ML estimates for real and hypothetical materials (not simulated directly).

According to ML-r²SCAN+rVV10, C10H11NOSe [P-1, triclinic] has an energy offset between the first and second valence bands of 0.05 eV.
According to ML-r²SCAN+rVV10, Ba2HgSb2 [Cmc21, orthorhombic] has an energy offset between the first and second valence bands of 0.07 eV.